Surrogate-model predictions

compound, symmetry, system, method, remark, result
bixbyite In2O3, No. 206, (Sn_In–Mn_In) defect complex, ML-hybrid DFT (HSE06), shallow levels aren't counted, transition level above valence band (+3/+2) 0.2 eV
ZrSiO4, I41/amd, As on Si's site next to Si on Zr's site, estimated hybrid DFT (HSE06), -, binding energy (positive if they attract) (As_Si(-1) + Si_Zr(0) → As_Si–Si_Zr(-1)) 0.98 eV
Ga2O3, No. 12, "Ni hopping between interstitial positions, β-phase, charge state +3", ML-DFT (r2SCAN), -, migration barrier 0.62 eV
hafnon (HfSiO4), -, (Y_Si–W_Si) defect complex, ML-hybrid DFT (HSE06), -, binding energy (positive if they attract) (W_Si(-1) + Y_Si(-1) → W_Si–Y_Si(-2)) -0.13 eV